Estimates from a network trained on simulations for possibly hypothetical materials (not simulated directly)

ML-r2SCAN+rVV10 run on Cs3(CO3)Cl (space group R-3c) finished: mh* = 12 m₀
ML-DFT (r2SCAN) run on Li4BaBi2 (space group R-3m) finished: mh* = 0.4 m₀
ML-r2SCAN+U run on Mg14CoVO16 (space group Cc) finished: mh* = 20 m₀
ML-DFT (r2SCAN) run on Li2CaNiO3 (space group R3m) finished: mh* = 4 m₀
ML-DFT (r2SCAN) run on BaSr3Be4H4F12 (space group Pnma) finished: mh* = 11 m₀
ML-r2SCAN+rVV10 run on RbAsS3 (space group Immm) finished: mh* = 1.3 m₀
ML-r2SCAN+U run on Ba3Ti3AgAs2O15 (space group P1) finished: mh* = 7 m₀
ML-r2SCAN+rVV10 run on C12H12O6P2 (space group P21/c) finished: mh* = 5 m₀
ML-r2SCAN+U run on Cs6Li6V2HgBr22 (space group P-1) finished: mh* = 5 m₀
ML-DFT (r2SCAN) run on KSb2Se4 (space group P-1) finished: mh* = 0.9 m₀
ML-r2SCAN+rVV10 run on KNbH2Cl8 (space group P-1) finished: mh* = 5 m₀
ML-DFT (r2SCAN) run on Cs3NbF7 (space group Cm) finished: mh* = 37 m₀
ML-r2SCAN+rVV10 run on C4H4ILiO5 (space group P21/c) finished: mh* = 4 m₀
ML-r2SCAN+rVV10 run on C13H24N2O (space group P2/c) finished: mh* = 10 m₀
ML-DFT (r2SCAN) run on BaCaAs2O7 (space group P-1) finished: mh* = 11 m₀
ML-r2SCAN+rVV10 run on K3Y3TeS8 (space group R-3m) finished: mh* = 1.3 m₀
ML-DFT (r2SCAN) run on SrSi4O9 (space group P-6c2) finished: mh* = 2.6 m₀
ML-r2SCAN+rVV10 run on NaHf2Ag3Ge2O10 (space group P222) finished: mh* = 4 m₀
ML-DFT (r2SCAN) run on Mn(AsF6)F (space group P-1) finished: mh* = 22 m₀
ML-r2SCAN+U+rVV10 run on EuTl2InO6 (space group I-43d) finished: average effective mass of holes = 3 m₀
ML-r2SCAN+rVV10 run on CaMg3At2Cl6 (space group P21) finished: mh* = 1.8 m₀
ML-r2SCAN+rVV10 run on C9H20Cl4N4O2Si (space group P21) finished: mh* = 12 m₀
ML-DFT (r2SCAN) run on Ba2ThTiO6 (space group P4/mmm) finished: mh* = 1.6 m₀
ML-DFT (r2SCAN) run on MgCr2O7 (space group Pa-3) finished: mh* = 11 m₀